formula  space group  system  functional  enthalpy of solution from the pure element [eV]
Ti  P63/mmc  dilute Sn dopant  ML-DFT-r2SCAN  -1.10
Y  Im-3m  dilute Ta dopant  ML-DFT-r2SCAN  1.26
Zr  P63/mmc  dilute Sc dopant  ML-DFT-r2SCAN  -0.02
Mn  P63/mmc  dilute Te dopant  ML-DFT-r2SCAN  0.43
Ru  P63/mmc  dilute Ge dopant  ML-DFT-r2SCAN  0.22
Hf  P63/mmc  dilute Se dopant  ML-DFT-r2SCAN  -0.31
bcc Cr  -  dilute Cu dopant  ML-DFT-r2SCAN  0.90
fcc Ag  -  dilute S dopant  ML-DFT-r2SCAN  0.40
Ir  Fm-3m  dilute S dopant  ML-DFT-r2SCAN  2.83
β-W  -  dilute Sr dopant  ML-DFT-r2SCAN  6.52
Nb  P63/mmc  dilute Rh dopant  ML-DFT-r2SCAN  -1.08
Bi  R-3m  dilute Be dopant  ML-r2SCAN+rVV10  1.69
Cu  Fm-3m  dilute Co solute  ML-DFT-r2SCAN  0.53